Neural-network predictions for materials that may not exist (not simulated directly).

We ran ML-DFT-r2SCAN on NaBaAlO3 (space group C2/c) and found that its hole mass is 3.3 m_e.
When CeHBrCl (space group No. 186) is calculated with ML-r2SCAN+rVV10, the hole mass is 33 m_e.
When C7H7ClO2S (space group P21/c) is calculated with ML-r2SCAN+rVV10, the hole mass is 7.9 m_e.
When BaGeO2 (space group No. 1) is calculated with ML-r2SCAN+U+rVV10, the hole mass is 1.34 m_e.
When GdPaHf6O16 (space group No. 2) is calculated with ML-DFT-r2SCAN, the hole mass is 3.4 m_e.
We ran ML-r2SCAN+rVV10 on LiBrO4·3H2O (space group P63mc) and found that its hole mass is 9.6 m_e.
When Cs2NaGaO3 (space group No. 12) is calculated with ML-DFT-r2SCAN, the hole mass is 10.8 m_e.
When LaHfAsO6 (space group No. 149) is calculated with ML-r2SCAN+rVV10, the hole mass is 3.5 m_e.
When CsK2GeF7 (space group No. 127) is calculated with ML-DFT-r2SCAN, the hole mass is 3.5 m_e.
We ran ML-r2SCAN+rVV10 on SrC4O4·3H2O (space group P-1) and found that its hole mass is 6.4 m_e.
We ran ML-r2SCAN+rVV10 on In2AlPS3 (space group No. 8) and found that its hole mass is 1.06 m_e.
We ran ML-DFT-r2SCAN on SnGe5Si (space group No. 44) and found that its hole mass is 0.236 m_e.
When Li2CrHf(P2O7)2 (space group P4/mmm) is calculated with ML-r2SCAN+U, the hole mass is 17.0 m_e.
We ran ML-r2SCAN+rVV10 on RbGaTe2 (space group No. 140) and found that its hole mass is 0.78 m_e.
We ran ML-r2SCAN+U on Ni2Mn3Cr(PO4)6 (space group No. 1) and found that its hole mass is 5.3 m_e.
We ran ML-r2SCAN+rVV10 on Al2SbAs (space group No. 31) and found that its hole mass is 0.40 m_e.
We ran ML-r2SCAN+rVV10 on K2Ge3Rh2S2Cl22 (space group R-3m) and found that its hole mass is 9.1 m_e.
When Ge2SiSe6 (space group No. 72) is calculated with ML-DFT-r2SCAN, the hole mass is 1.40 m_e.
We ran ML-DFT-r2SCAN on CsFrBeH4 (space group No. 63) and found that its hole mass is 1.53 m_e.
We ran ML-DFT-r2SCAN on FeCo3S3OF4 (space group P42/m) and found that its hole mass is 2.98 m_e.
We ran ML-r2SCAN+rVV10 on C12H14N2Ga6 (space group No. 2) and found that its hole mass is 3.7 m_e.
When Ag27Bi7Se2S22 (space group No. 148) is calculated with ML-r2SCAN+rVV10, the hole mass is 1.31 m_e.
We ran ML-DFT-r2SCAN on BaSr3S4 (space group No. 221) and found that its hole mass is 0.83 m_e.
We ran ML-DFT-r2SCAN on Ba3Sc3Cu4PSe12 (space group C2/c) and found that its hole mass is 1.42 m_e.
We ran ML-DFT-r2SCAN on CuGaF6 (space group No. 148) and found that its hole mass is 11.1 m_e.
When C26H36Cd2N2S6 (space group No. 2) is calculated with ML-r2SCAN+rVV10, the hole mass is 7.9 m_e.
When K10Na2Al2PdCl20 (space group No. 1) is calculated with ML-r2SCAN+rVV10, the hole mass is 26.4 m_e.
When C4H6AgN3O5 (space group No. 62) is calculated with ML-r2SCAN+rVV10, the hole mass is 8.5 m_e.
When Mg4NiO5 (space group No. 164) is calculated with ML-r2SCAN+U, the hole mass is 3.9 m_e.
We ran ML-DFT-r2SCAN on Pb2PtO4 (space group No. 74) and found that its hole mass is 1.23 m_e.
We ran ML-DFT-r2SCAN on YRuSbO6 (space group No. 149) and found that its hole mass is 4.1 m_e.
When LaAsO4 (space group No. 141) is calculated with ML-DFT-r2SCAN, the hole mass is 3.15 m_e.